Surrogate-model predictions

Na (110) in contact with Mo-terminated Mo<sub>3</sub>Si (001)
functional: ML-predicted r²SCAN+rVV10
remark: this method has passed no lab check, and failed one on pairs that react
interfacial work of separation: 1.34 J/m²

P6/mmm TiB2(0001) on I41/amd WB(001)
functional: ML-predicted r²SCAN+rVV10
interfacial work of separation: 5.89 J/m²

tetragonal W<sub>2</sub>B (001) covered by orthorhombic ZrPtGe (100)
functional: ML-predicted r²SCAN+rVV10
interfacial work of separation: 4.32 J/m²

tetragonal Hf<sub>3</sub>Te<sub>2</sub> (001) covered by cubic Al (111)
functional: ML-predicted r²SCAN+rVV10
interfacial work of separation: 0.42 J/m²

cubic PdGa (100) covered by tetragonal MoSi<sub>2</sub> (001)
functional: ML-predicted r²SCAN+rVV10
interfacial work of separation: 2.57 J/m²

cubic Ag<sub>3</sub>PO<sub>4</sub> (110) covered by SiC (110) (F-43m)
functional: ML-predicted r²SCAN+rVV10
interfacial work of separation: 2.67 J/m²

hexagonal Ni<sub>3</sub>N (0001) covered by cubic Ba<sub>3</sub>SnO (100)
functional: ML-predicted r²SCAN+rVV10
interfacial work of separation: 2.34 J/m²

cubic NaBr (100) covered by tetragonal CoGa<sub>3</sub> (001)
functional: ML-predicted r²SCAN+rVV10
remark: this method failed a lab check: work of separation
interfacial work of separation: 0.39 J/m²

Sn (100) in contact with MgSiN<sub>2</sub> (100)
functional: ML-predicted r²SCAN+rVV10
remark: this method failed its lab check
interfacial work of separation: 1.23 J/m²

tetragonal NiSi<sub>3</sub>P<sub>4</sub> (102) covered by cubic V<sub>3</sub>Sn (110)
functional: ML-predicted r²SCAN+rVV10
remark: this method failed a lab check: work of separation
interfacial work of separation: 4.66 J/m²

cubic Ti<sub>3</sub>AlC (111) covered by cubic Ag (100)
functional: ML-predicted r²SCAN+rVV10
interfacial work of separation: 2.84 J/m²

P6/mmm MgB2(0001) on P6/mmm LaZn5(0001)
functional: ML-predicted r²SCAN+rVV10
interfacial work of separation: 4.16 J/m²